# A fitted model's guesses for known or invented materials (not calculations)

With ML-r2SCAN meta-GGA, we obtain for Zr2Ti17N21 (space group P4/mmm) a predicted Eg of 0.00 eV.